Surrogate-model predictions

ML-HSE06 predicts that the nearest-neighbour configuration of P occupying one Si site and Cr at an interstitial site in α-quartz SiO2 (remark: shallow levels aren't counted) has a ε(0/-1) − E_V of 6.13 eV.

ML-estimated r2SCAN gives interstitial Zr in charge state +4 in YOF (rhombohedral) an energy barrier for diffusion (excluding formation) of 2.55 eV.